Estimates, from a fitted model

Answer: the room-temperature ML-estimated elastic constant c11 of Ni0.9Cr0.1 (Fm-3m, #225) is 271 GPa.
At room temperature, Tm0.78Sc0.22VO4 has an ML-estimated band gap of 3.5 electronvolts.
ML-estimated static permittivity of ZrCl5 at 300 K: 6.8
For comparison, Li0.95Cu0.05InS2 has an ML-estimated energy gap of 3.7 eV.
Summary
H2 S2 Sr1
ML-estimated elastic stiffness c_12: 24.4 GPa
Recall: the ML-estimated indentation hardness of Ag1 Co2 is 1.5 GPa.
The ML-estimated total thermal conductivity of Ag2 I3 Rb1 is close to 0.202 W/(m K).
ML-estimated band-gap energy of K2 O6 Te1 Ti1 at 300 K: 2.67 eV
The ML-estimated static dielectric constant associated with Y3AgI9Br is 7.9.
Correction: the ML-estimated enthalpy of formation from the elements of FeDy0.25Tb0.75O3 is -2.86 eV/atom.
Caption: Mg0.97Mn0.03O2H2 (P-3m1) unit cell. ML-estimated Poissons ratio: 0.18.
Assume the ML-estimated band gap of La1.1Bi0.9S3 is 0.88 eV.